Machine-learning estimates, not calculations

ferroelectric orthorhombic hafnium oxide, V<sub>Hf</sub>-Al<sub>Hf</sub> pair
functional: surrogate HSE
binding energy (positive if they attract) (between neutral defects): 1.16 eV